Estimated by a model fitted to DFT

## bixbyite In2O3, P on O moving with a neighbouring V_O in the +3 charge state
ML-r2SCAN results
diffusion barrier: 2.06 eV

## wurtzite ZnO, Be_Zn substitution next to Be replacing a Zn atom
estimated HSE06 results
binding energy (positive if they attract) (between neutral defects): -0.08 eV

## 4H-SiC, Se on Si's site next to interstitial Li
surrogate HSE06 results
remark: shallow levels aren't counted
transition level above valence band (+1/0): 2.87 eV

## bixbyite Sc2O3, complex of La substituting for Sc and a P_O substitution
surrogate HSE06 results
association energy for La_Sc(0) + P_O(-1) → La_Sc–P_O(-1): 0.23 eV

## HfZrO4 (Pc), interstitially diffusing Ar in charge state 0, ordered ferroelectric
surrogate r2SCAN results
migration barrier: 1.5 eV

## β-Si3N4, first-neighbour pair formed by interstitial Li and a single As atom replacing Si
ML-predicted HSE06 results
remark: shallow levels aren't counted
thermodynamic 0/-2 level above the valence band: 4.42 eV

## monoclinic ZrO2 (P21/c), B_Zr substitution paired with an extra, interstitial N atom
ML-HSE06 results
binding energy (positive if they attract) (between neutral defects): 3.4 eV

## monoclinic HfO2, Be_i-O_i pair
estimated HSE06 results
association energy for Be_i(+2) + O_i(-2) → Be_i–O_i(0): 1.69 eV

## diamond cubic Si (Fd-3m), As on Si's site next to interstitial Li
estimated HSE06 results
neutral binding energy: 0.04 eV

## θ-Al2O3, C on O's site next to interstitial K
ML-HSE06 results
remark: shallow levels aren't counted
thermodynamic 0/-1 level above the valence band: 4.24 eV

## wurtzite GaN, Pd_i with charge +3
ML-predicted r2SCAN results
activation energy for migration: 1.21 eV

## zinc-blende SiGe (F-43m), C_Si substitutional defect next to N at a site normally held by Si, an ordered alloy
ML-HSE06 results
remark: shallow levels aren't counted
transition level for 0/-1 relative to the VBM: 0.73 eV

## zinc-blende GaAs, Hf in place of one Ga atom next to an O atom occupying an As site
ML-estimated HSE06 results
binding energy for Hf_Ga(+1) + O_As(+1) → Hf_Ga–O_As(+2): 0.1 eV

## ZrSiO4 (I41/amd), interstitial germanium diffusion, zircon-type, charge -2
surrogate HSE06 results
activation energy for migration: 0.78 eV

## Ga2O3, Sb interstitial with charge +1, β-phase
surrogate r2SCAN results
migration energy: 0.59 eV

## CoSi2 (Fm-3m), vacancy-mediated C diffusion, fluorite-type, on Si's site, paired with a vacancy of Si
estimated r2SCAN results
hopping barrier for long-range diffusion: 1.65 eV

## diamond-cubic Ge (Fd-3m), nearest-neighbour pair of an extra Cl atom between lattice sites and one Li atom in an interstitial position
ML-estimated HSE06 results
charge-conserving binding energy for Cl_i(+1) + Li_i(+1) → Cl_i–Li_i(+2): 0.03 eV

## α-quartz SiO2, P on Si's site next to interstitial K
ML-HSE06 results
binding energy for all-neutral constituents: 3.98 eV

## TaN (P-6m2), Zr hopping via vacancies, WC-type, on N's site, paired with a vacancy of N
ML-predicted r2SCAN results
long-range migration barrier: 4.9 eV

## CaF2 (Fm-3m), Si_int(+4), fluorite-type
estimated HSE06 results
energy barrier for diffusion (excluding formation): 2.31 eV

## rutile SnO2 (P42/mnm), Ti on the Sn sublattice with one Ca atom in place of a host Sn atom as its nearest neighbour
estimated HSE06 results
binding energy (positive if they attract) (Ca_Sn(0) + Ti_Sn(0) → Ca_Sn–Ti_Sn(0)): 0.83 eV

## w-AlN, K_Al-Mg_Al pair
estimated HSE06 results
remark: shallow levels aren't counted
+2/+1 charge-state transition energy above the VBM: 0.09 eV

## zinc-blende InP, Ga substituting for P and the Ga_In substitutional defect on neighbouring sites
estimated HSE06 results
remark: shallow levels aren't counted
transition level above valence band (+2/+1): 0.13 eV

## zinc-blende AlAs, interstitial Br atoms in charge state +1
ML-estimated HSE06 results
migration enthalpy: 1.34 eV

## Y3Al5O12 (Ia-3d), W_int carrying total charge +3, garnet
ML-predicted HSE06 results
kinetic barrier to long-range diffusion: 1.51 eV

## zinc-blende ZnTe, Mn_Zn–V_Zn complex, q = 0
ML-estimated r2SCAN results
activation energy for migration: 1.36 eV